## GaAlN₂ in No. 156, Rh_Ga
ML-r2SCAN with HSE06 band edges results
remark: further charges may be stable
charge-state transition level (0/-) referenced to the VBM: 2.87 eV

## BaCu2O2 in I41/amd, Cl on O's site
ML-HSE results
remark: further charges may be stable
charge-state transition level (0/-) referenced to the VBM: 2.23 eV

## Sr₄MgTe₅ in No. 79, N_Te
ML-HSE results
remark: further charges may be stable
charge-state transition level (0/-) referenced to the VBM: 0.66 eV

## Ba₂GdTaO₆ in No. 225, V_Ta
ML-r2SCAN with HSE06 band edges results
remark: further charges may be stable
charge-state transition level (0/-) referenced to the VBM: 1.66 eV

## ScB₃N₄ in No. 8, N_B
ML-HSE results
remark: further charges may be stable
charge-state transition level (0/-) referenced to the VBM: 2.85 eV

## AgBi₂Se₃Cl in No. 11, P_Se
ML-r2SCAN+rVV10 with HSE06 band edges results
remark: further charges may be stable
charge-state transition level (0/-) referenced to the VBM: 0.01 eV

## Bi₆HfO₈(PO₄)₂ in No. 5, Eu_Bi
ML-r2SCAN with HSE06 band edges results
remark: further charges may be stable
charge-state transition level (0/-) referenced to the VBM: 2.82 eV

## CdZnTe2 in P-4m2, Li on Zn's site
ML-HSE results
remark: further charges may be stable
charge-state transition level (0/-) referenced to the VBM: 0.04 eV